Surrogate-model predictions

cubic TiW(111) [bcc (111)] deposited on cubic Co2MnSi(110)
functional: ML-estimated r2SCAN+rVV10
work of separation (WoS): 4.08 J m-2

cubic LaZn(110) deposited on cubic V3Si(110)
functional: ML-estimated r2SCAN+rVV10
work of separation (WoS): 3.04 J m-2